# Machine-learning estimates for known or invented materials

When the NbN(100)–1L-ZrS$_2$ interface is calculated with ML-r2SCAN+rVV10 with HSE06 band edges (remark: this method failed a lab check), the φ$_{Bn}$ is 0.3 eV.
We ran ML-r2SCAN+rVV10 with HSE06 band edges on the interface between Re(0001) and SrSnO$_3$(001) and found that its φ$_{Bn}$ is 0.1 eV.
When GaN(10$\bar{1}$0) with a VRh$_3$ overlayer is calculated with ML-r2SCAN with HSE06 band edges (remark: this method failed a lab check), the φ$_{Bn}$ is 1.1 eV.
When F-terminated diamond(100) with a TiIr$_3$ overlayer is calculated with ML-r²SCAN, the interface energy E$_{int}$ is -1.6 J m⁻².
When BeSiSb2 (space group Pca21) is calculated with ML-r²SCAN (remark: without LO-TO splitting), the highest phonon wavenumber at q = 0 (without LO–TO splitting) is 504 cm-1.
We ran ML-r²SCAN on a (10$\bar{1}$0)-oriented surface of CaPbO$_3$ (space group No. 161) (from the bulk band edges) and found that its ionization potential (IP) is 6.1 eV.
We ran ML-r2SCAN+rVV10 with HSE06 band edges on the interface between Rh(001) and Sr-terminated SrSnO$_3$(010) and found that its φ$_{Bn}$ is 0.6 eV.
We ran ML-r²SCAN on HfZr$_5$C$_6$ (space group No. 12) and found that its G-modulus is 178 GPa.